compound, space group, system, theory, remark, transition level above valence band (0/-1) [eV]
Ba₂AgSb, #225, substitutional Sn impurity at the Sb site (SnSb), ML-r2SCAN+rVV10 with HSE06 band edges, further charges may be stable, 0.00